Estimated by a model fitted to DFT

{"compound": "trigonal TiTe₂(0001)/pyrite-type CuS₂(110)", "method": "ML-predicted r2SCAN+rVV10", "work of separation [J/m²]": 0.25}
{"compound": "kagome CoSn(101̄0)/trigonal Ag₂BaS₂(101̄1)", "method": "ML-predicted r2SCAN+rVV10", "remark": "this method failed a lab check: work of separation", "work of separation [J/m²]": 1.17}
{"compound": "Pm-3m NbRh3(110) on C2/m Nb2Se(100)", "method": "ML-predicted r2SCAN+rVV10", "work of separation [J/m²]": 3.24}
{"compound": "cubic Ni₃Ge(110)/rhombohedral Ni₃C(011̄2)", "method": "ML-predicted r2SCAN+rVV10", "work of separation [J/m²]": 4.53}